| formula | space group | theory | optical anisotropy Δn |
|---|---|---|---|
| CsF | I41/amd | ML-r²SCAN | 0.01 |
| La3Y9In8Fe4O36 | Pm | ML-HSE06 | 0.04 |
| AgAlTe2 (silver aluminum telluride) | Pna2_1 | ML-r²SCAN | 0.04 |
| Mg2ZnSi4SnAs8 | C2/c | ML-HSE06 | 0.12 |
| Sr2CaC6O6N6 | R-3 | ML-HSE06 | 0.29 |
| Mg3Sn10Ge2Ru2S17 | P-1 | ML-r²SCAN | 0.26 |
| Sr3Ti2FeO9 | C2/m | ML-r²SCAN+U and HSE06 | 0.18 |
| RaSO3 | P-1 | ML-r²SCAN, of the electrons alone, at long wavelengths | 0.07 |
| LaYO3 | R-3 | ML-r²SCAN | 0.05 |
| KClO4 | F-43m | ML-HSE06 | 0.00 |
| CaRuF5 | C2/c | ML-HSE06 | 0.05 |
| NaYO2 (sodium yttrium oxide) | I4_1/amd | ML-r²SCAN | 0.03 |